Hf₂InB₂Pt (I4/mcm, No. 140) was studied in ML-r²SCAN, where its estimated energy gap equals 0.00 eV.
Within ML-HSE, AsTeCl (Pnma) is found to have an estimated energy gap of 1.46 eV.
Within an ML model of a dielectric-dependent hybrid+SOC, the junction between BiInO₃ and KTaO₃, coherently strained to (001)-oriented KTaO₃ (remark: this method failed a lab check) is found to have a ΔEc (second layer relative to the first layer) of -0.60 eV.
Within an ML model of the study of adsorption in HSE06 (starting from r2SCAN+rVV10's structures), a (110) slab of zinc telluride is found to have an E_ads of CO (HSE06) of -0.26 eV.